A machine-learned model estimated all of the following values to approximate the stated functional; they are not calculations or measurements. Some random noise has been added.

Here the impurity-modified work of separation for Ba(110) on VC(110) (rock salt structure) with Cl at 4.6 atoms per nm² where the two meet (remark: this method has passed no lab check, and failed one on pairs that react) is given by estimated r2SCAN+rVV10 as about 2.63 J/m2.
In the estimated r2SCAN+rVV10 description of the Au(111)-on-VSi2(0001) (C40 structure) interface carrying Zr at an areal density of 13.2 nm^-2 (remark: this method has passed no lab check, and failed one on pairs that react), the relaxed separation energy per unit area is 3.7 J/m2.
Within estimated r2SCAN, the film-substrate work of separation (including relaxation, with the impurity remaining on the surface where it is more stable) for rhombohedral MoB2-type MoB2(10-14) covered first with F impurities at 7.5e14 cm⁻² and then with RuAl(110) (remark: not checked against measurements) comes to about 1.0 J/m2.
For the Ag(001)/delafossite-type PdCoO2(01-12) interface with 4.6e14 atoms/cm² of Cl (remark: not checked against measurements), we find the estimated r2SCAN work of separation (relaxed, with the impurity staying on whichever surface gives the lower energy) to be 0.44 J/m2.
Here the impurity-modified work of separation for the interface between In(101) and Al-ended 211 MAX-type Ti2AlN(0001) containing a sheet density of 2.9e14 S atoms per cm² (remark: not checked against measurements) is given by estimated r2SCAN as 0.44 J/m2.
The estimated r2SCAN+rVV10 work of separation after relaxation for Nb(110) on ilmenite-type MgTiO3(10-14) with an amount of H equivalent to 0.44 ML between them (remark: this method failed a lab check: a work of adhesion's change between two substrates) is 1.53 J/m².
Turning to the interface between Mo(110) and LaScO3(001) (orthorhombic perovskite structure) containing O impurities at 1.4e15 cm⁻² (remark: not checked against measurements), the estimated r2SCAN relaxed separation work (lower of the values for leaving the impurity on the film or on the substrate) amounts to about 0.93 J/m².
